Estimates, from a fitted model

For each compound: ML-estimated band-gap energy [electron-volts]; ML-estimated bulk modulus [GPa]; ML-estimated volume per atom [Å³]; ML-estimated highest phonon frequency [cm⁻¹]
Bi1.04Sb0.96Se3 is 0.82 36.1 28 204
SbTeFe is 0.17 86 21 288
K3TmAs0.4P1.6S8 is 2.83 21.0 26 593
GeO1.8S0.2 is 4.40 52 14.8 917
MnTeSeO6 is 2.90 55 13.8 836
Ga2Hg0.95Be0.05S4 is 2.86 49.6 22 427
O3SiTb is 6.11 147 12.5 956
V3Ca2KO10 is 2.91 48.7 14.9 974